# Approximate values from a learned model for possibly hypothetical materials (not first-principles results)

| Formula | Space group | Theory | Vibrational free energy at 200 K [meV atom⁻¹] |
|---|---|---|---|
| Fr1 Pd1 S3 | P2<sub>1</sub>/c | ML-r²SCAN+rVV10 | 4.1 |
| Cu1 F6 Sr2 | Cmce | ML-r2SCAN | 26.8 |
| Li10 Mg4 O9 | P4<sub>2</sub>/nmc | ML-r2SCAN | 73.2 |
| Ba1 Ni2 O5 Pd1 | Immm | ML-r2SCAN | 49.1 |